Output of a DFT surrogate for possibly hypothetical materials (not first-principles results).

ML-r²SCAN+rVV10 with HSE06 band edges run on MoSbS4 (P21/c), S interstitial, under the most favorable growth conditions for the defect (remark: further charges may be stable) finished: defect formation energy at mid-gap = 1.4 eV